{"formula": "Ca2Pt2Cu", "sg": "P21/c", "xc": "ML-r2SCAN", "smallest principal plasma frequency [eV]": 2.84}
{"formula": "orthorhombic Ba₂CeS₄", "sg": "Ama2", "xc": "ML-r2SCAN+rVV10", "⟨ω_ph⟩ [cm-1]": 154}
{"formula": "monoclinic Ba₃Cr₃Bi₄S₂O₂₄", "sg": "P2₁/m", "case": "at 300 K", "xc": "ML-r2SCAN", "percentage contribution of four-phonon processes to the scattering of heat-carrying phonons": 20.1}
{"formula": "Fr2Ra7As14O43", "sg": "Aem2", "xc": "ML-r2SCAN+rVV10", "cell volume per atom [Å³ per atom]": 16.8}
{"formula": "tetragonal PdFe₆Zn", "sg": "P4/mmm", "xc": "ML-r2SCAN", "logarithmic derivative of the magnetic moment with respect to volume": 0.47}
{"formula": "monoclinic Ca₆HfTi₃Sn₃Pd", "sg": "C2/m", "xc": "ML-r2SCAN", "elastic constant C11 [GPa]": 87}
{"formula": "triclinic ScMnNbSbRh₈", "sg": "P1̄", "xc": "ML-r2SCAN", "ε″ (interband, 1.25 eV)": 45.6}
{"formula": "monoclinic MnO(PO₄)", "sg": "C2/c", "xc": "ML-r2SCAN+U", "modulus of elasticity [GPa]": 138}